Surrogate-model predictions

Compound  Theory  Remark  Work of separation [J/m²]
Sc(0001) bonded to MoO2(100)  ML-predicted r2SCAN+rVV10  this method has passed no lab check, and failed one on pairs that react  3.81
NdPt2(110) on SrHg(110)  ML-predicted r2SCAN+rVV10  -  2.27
Cmcm YGe(111) on C2/m ZnV2O6(10-1)  ML-predicted r2SCAN+rVV10  this method failed a lab check: work of separation  1.8
LuMg(100) on NaBr(100)  ML-predicted r2SCAN+rVV10  this method failed a lab check: work of separation  0.44
CuPd(110) on HfO2(001) (tetragonal zirconia structure)  ML-predicted r2SCAN+rVV10  this method failed a lab check: a work of adhesion's change between two substrates  1.21
P6/mmm YSi2(11-20) on P4/mmm MnPt(110)  ML-predicted r2SCAN+rVV10  -  3.19
NiMnSb(100) on ScAl3(111)  ML-predicted r2SCAN+rVV10  -  2.92
SiS2(100) on cubic ZnS(110)  ML-predicted r2SCAN+rVV10  -  0.17
Pnma PtSi(011) on R-3m Pt2Te3(0001)  ML-predicted r2SCAN+rVV10  -  0.95
Fm-3m ThN(100) on I4/mmm Pt2Si(100)  ML-predicted r2SCAN+rVV10  -  2.67
P63/mmc Os(0001) on Cmcm YGe3(010)  ML-predicted r2SCAN+rVV10  -  4.11
NdAlO3(01-12) on K3OI(100)  ML-predicted r2SCAN+rVV10  -  1.84